- calcium zirconium titanium oxide Ca2ZrTiO6 (space group Fm-3m), 300 K: ML-DFT (r2SCAN) isotope-pure lattice thermal conductivity (LTC) 3.7 W/(m K)
- V3Rh on SiGe(001): ML-r2SCAN with HSE06 band edges (remark: this method failed a lab check) n-type SBH 0.68 eV